ML-r2SCAN+rVV10 gives the Ta₃S₂ (010)/YbSi₂ (101̄1) interface, fit 4 (remark: this method failed a lab check) an ideal work of separation of 0.6 J/m^2.
ML-r2SCAN+rVV10 gives P-42m AgIn5Se8(001) on P-4m2 AlInP2(001) [zincblende (100)], fit 3 (remark: this method failed a lab check) an ideal work of separation of 0.8 J/m^2.
ML-r2SCAN+rVV10 gives the ZnAl₂S₄ (111)/TiPtSn (110) interface (remark: this method failed a lab check) an ideal work of separation of 1.7 J/m^2.
ML-r2SCAN+rVV10 predicts that the IrSi (010)/MgCN₂ (011̄2) interface (remark: this method failed a lab check) has an ideal work of separation of 0.8 J/m^2.
ML-r2SCAN+rVV10 predicts that the Mg (0001)/PdCu₃ (111) interface (remark: this method failed a lab check) has an ideal work of separation of 2.6 J/m^2.
ML-r2SCAN+rVV10 gives the hexagonal GaN (101̄0)/SrMg₂N₂ (0001) interface, fit 2 (remark: this method failed a lab check) an ideal work of separation of 1.8 J/m^2.
ML-r2SCAN+rVV10 predicts that the Pt (100)/Nb₃Si₂ (111) interface (remark: this method failed a lab check) has an ideal work of separation of 5.5 J/m^2.
ML-r2SCAN+rVV10 predicts that the NiAl (110)/TiO₂ (101) (I4₁/amd) interface (remark: this method failed a lab check) has an ideal work of separation of 1.0 J/m^2.